Predictions of a model fitted to DFT for known or invented materials (not simulated directly):

When a (101)-oriented surface of orthorhombic YCrC2 [No. 59] is calculated with ML-DFT-r2SCAN, the workfunction is 2.98 eV.